Learned estimates of DFT results

Q: What does ML-DFT-r2SCAN give for MgBeS2 (Pna21, no. 33)?
A: The lattice vibrational free energy at 600 K is -59 meV atom⁻¹.